Predictions of a model fitted to DFT (not first-principles results):

(10-11)-oriented ZrScN2 surface (R-3m, no. 166) by ML-r2SCAN => vacuum work function 3.0 eV
CoSb4O12 (P21) by ML-r²SCAN+U => effective mass of holes 8 m_e
Pd4Mg4La3 (Immm, no. 71), paired Pd-on-La and La-on-Pd antisites, charge: 0 by ML-r2SCAN => energy cost of swapping two nearby atoms 2.4 eV
ZnYF5 (C2/c), (11-1) surface by ML-r²SCAN+U => ionization potential 8.7 eV
(1 1 0)-oriented Sn2CaO4 surface (I41/a, no. 88) by ML-r2SCAN => γ_surf 0.5 J/m2
(11-21)-oriented Sn2Zr surface (P6222, no. 180) by ML-RPBE => E_ads(Cl) from RPBE -1.9 eV
ordered K0.5Li0.5CdAlF6 (P312, no. 149) by ML-r²SCAN+rVV10 => predicted electronic band gap 5.8 eV
BiCuYS4N (P43212, no. 96), substitutional Mg impurity at the Cu site, at the defect's most favorable μ limit by ML-r²SCAN with HSE06 band edges (remark: further charges may be stable) => ΔH_f (E_F = E_VBM + E_g/2) 0.8 eV
Ga0.8125In0.1875Sb/ZnTe heterostructure, coherently strained to (001)-oriented GaSb by ML-HSE06+SOC (remark: this method failed a lab check) => band offset VBM(In0.1875Ga0.8125Sb) − VBM(ZnTe) 0.8 eV
TlRbGeS3 (C2/m, no. 12) by ML-r²SCAN+rVV10 => CBM effective mass 1.1 m_e
(0001)-oriented Au3PSe4 surface (P-3m1, no. 164) by ML-r²SCAN+rVV10 => γ_surf 0.2 J/m2
Nb4MoGe5Au5 (P21/c, no. 14) by ML-r2SCAN => E_f -0.2 eV atom⁻¹
In0.875Ga0.125As0.8125Sb0.1875/Al0.4375In0.5625As heterostructure, coherently strained to (001)-oriented GaAs by ML-HSE06+SOC (remark: this method failed a lab check) => band offset CBM(In0.5625Al0.4375As) − CBM(In0.875Ga0.125As0.8125Sb0.1875) 0.6 eV
monolayer MoS2 on Pt3Sn(111) by ML-r²SCAN+rVV10 => ideal work of separation (unrelaxed) 0.9 J/m2
Mg3ZnSi2 (Pnma) by ML-r2SCAN => predicted electronic band gap 0.0 eV
CaSrO2 (P-1) by ML-HSE06 => E_f -2.8 eV atom⁻¹